Surrogate-model predictions

{"compound": "monoclinic HfO2", "space_group": "P21/c", "system": "Na on Hf's site next to Si on Hf's site", "method": "estimated HSE06", "remark": "shallow levels aren't counted", "transition level above valence band (-3/-4) [eV]": 5.53}
{"compound": "tetragonal ZrO2", "space_group": "P4_2/nmc", "system": "interstitial Ti diffusion, 4+ charge state", "method": "ML-estimated HSE06", "migration barrier [eV]": 2.43}
{"compound": "4H-SiC", "space_group": "P6_3mc", "system": "pair made of Zn incorporated on the C sublattice and a vanadium interstitial", "method": "ML-estimated HSE06", "binding energy (positive if they attract) (Zn_C(-1) + vanadium_i(+1) → Zn_C–vanadium_i(0)) [eV]": 2.72}
{"compound": "wurtzite GaN", "space_group": "P63mc", "system": "vacancy of Ga next to interstitial N", "method": "ML-estimated HSE06", "remark": "shallow levels aren't counted", "transition level above valence band (+2/+1) [eV]": 0.73}
{"compound": "β-Ga2O3", "space_group": "C2/m", "system": "interstitial Ni diffusion, neutral charge state", "method": "surrogate r²SCAN", "migration barrier [eV]": 0.37}